Output of a DFT surrogate for possibly hypothetical materials.

La9Mn5O19 in No. 42 by ML-r2SCAN+U -> net magnetization 0.002 μ_B/atom
Cu3NbO4 in No. 62 by ML-SCAN -> net magnetization 0.000 μ_B/atom
NpI5 in I4/m by ML-r2SCAN+rVV10 -> net magnetization 0.000 μ_B/atom
Al4AsF9 in Pnma by ML-r2SCAN meta-GGA -> net magnetization 0.000 μ_B/atom
Y4CdTe3 in No. 221 by ML-r2SCAN+rVV10 -> net magnetization 0.000 μ_B/atom
NaHoSb4Se6S2 in No. 12 by ML-rev-vdW-DF2 (remark: 4f moments left out) -> net magnetization 0.000 μ_B/atom
Pt3Cd2Sb in No. 213 by ML-r2SCAN meta-GGA -> net magnetization 0.000 μ_B/atom
Mn2NiY3 in Cmmm by ML-r2SCAN meta-GGA -> net magnetization 0.001 μ_B/atom
K2ZnZrS4 in No. 8 by ML-r2SCAN meta-GGA -> net magnetization 0.000 μ_B/atom
Ni2Tl3 in No. 164 by ML-r2SCAN meta-GGA -> net magnetization 0.000 μ_B/atom
GaNO4 in No. 62 by ML-r2SCAN meta-GGA -> net magnetization 0.000 μ_B/atom
Zr2CoW in No. 123 by ML-r2SCAN meta-GGA -> net magnetization 0.001 μ_B/atom
Hf2PtCo2 in No. 71 by ML-r2SCAN meta-GGA -> net magnetization 0.001 μ_B/atom
RbBaB3O6 in No. 182 by ML-r2SCAN meta-GGA -> net magnetization 0.000 μ_B/atom
Ti2TaCu6 in No. 191 by ML-r2SCAN meta-GGA -> net magnetization 0.001 μ_B/atom
Ba7Ca4Hf4Ge12 in No. 1 by ML-r2SCAN meta-GGA -> net magnetization 0.001 μ_B/atom
BaCr2O4 in No. 62 by ML-HSE06 hybrid DFT -> net magnetization 0.000 μ_B/atom
Sr3O2F in No. 164 by ML-r2SCAN meta-GGA -> net magnetization 0.000 μ_B/atom
Bi3InSb4O16 in No. 3 by ML-r2SCANh -> net magnetization 0.000 μ_B/atom
RaBaTi2Si3O12 in No. 198 by ML-r2SCAN meta-GGA -> net magnetization 0.000 μ_B/atom
La4GaTe5 in No. 12 by ML-r2SCAN+rVV10 -> net magnetization 0.000 μ_B/atom
Ca2YCoMo2As6 in No. 166 by ML-r2SCAN+rVV10 -> net magnetization 0.000 μ_B/atom
Y2Cu8Ni3Ir in I4/mmm by ML-r2SCAN meta-GGA -> net magnetization 0.001 μ_B/atom
BeAl2GeN4 in No. 33 by ML-r2SCAN meta-GGA -> net magnetization 0.000 μ_B/atom